Formula & Space group & Theory & Absorptive part of the interband relative permittivity at 3 eV \\
\hline
LaRh$_{6}$Al intermetallic & P4/mmm & ML-r2SCAN & 15.1 \\